Surrogate-model predictions

According to ML-HSE06, C on Ga's site next to F on As's site in zinc-blende GaAs [F-43m] has a pair binding energy (positive = bound) for C_Ga[+1] + F_As[+2] → (C_Ga–F_As)[+3] of 0.53 eV. At the surrogate HSE06 level, a nearest-neighbor As_Si–N_Si pair in zincblende Si₀.₅Ge₀.₅ [F4̄3m] (ordered alloy) (remark: shallow levels aren't counted) shows a donor level (0/+1) below Ec of 0.74 eV.